# Values estimated by a neural network for possibly hypothetical materials

When the scandium gold arsenide ScAu<sub>3</sub>As<sub>2</sub> (C2/m) is calculated with ML-r2SCAN, the modulus of rigidity is 22.6 GPa. We ran ML-r2SCAN+rVV10 on gold(001)/Al-terminated Ti<sub>2</sub>AlC(0001) (remark: this method failed a lab check) and found that its work of separation W<sub>sep</sub> is 3.21 J/m². When the (001) surface of Ba<sub>2</sub>O<sub>2</sub>F<sub>2</sub> (C2/m) (from the bulk band edges) is calculated with ML-r2SCAN, the ionization energy is 4.64 eV. We ran ML-r2SCAN with HSE06 band edges on La on O's site in Sb2O3 (Pccn) (in the growth that favours it most) (remark: further charges may be stable) and found that its formation energy (E<sub>F</sub> = E<sub>g</sub>/2) is 3.56 eV. When Fm-3m NaF(100) on I-42d MgSiAs2(100) is calculated with ML-r2SCAN+rVV10 (remark: this method failed a lab check), the work of separation W<sub>sep</sub> is 0.28 J/m². When amorphous (Al<sub>2</sub>O<sub>3</sub>)<sub>0.325</sub>(HfO<sub>2</sub>)<sub>0.596</sub>(WO<sub>3</sub>)<sub>0.079</sub> is calculated with ML-r2SCAN with HSE06's shift (remark: a learned potential made the glass; this method failed a lab check), the predicted optical band gap E<sub>g</sub> from the Tauc plot is 4.51 eV. When rhenium(0001)/4H-type silicon carbide (10−10) is calculated with ML-r2SCAN+rVV10 (remark: this method failed a lab check), the work of separation W<sub>sep</sub> is 3.71 J/m². When NiHf6N4 (Cmcm) is calculated with ML-r2SCAN, the plasma frequency is 3.39 eV. We ran ML-r2SCAN on CaRhBi2 (Cmcm) and found that its predicted bandgap energy is 0.00 eV. We ran ML-r2SCAN+U+rVV10 and HSE06 on MoFr<sub>2</sub>OF<sub>5</sub> (I4mm) and found that its electronic part of the relative permittivity (ε<sub>el</sub>) is 2.43. When a zinc substitutional on tin in calcium platinum tin oxide Ca<sub>2</sub>PtSnO<sub>6</sub> (P2<sub>1</sub>/c) is calculated with ML-r2SCAN with HSE06 band edges (remark: further charges may be stable), the (0/-1) level relative to the valence band maximum is 0.47 eV. We ran ML-HSE06 on Rb4Hf9Zr3Mn2Br36 (R-3) and found that its electronic part of the relative permittivity (ε<sub>el</sub>) is 4.53.